Formula & Space group & Functional & sub-gap reflectivity R \\
\hline
Sr$_2$InGaS$_5$ & #36 & ML-hybrid DFT (HSE06) & 0.155 \\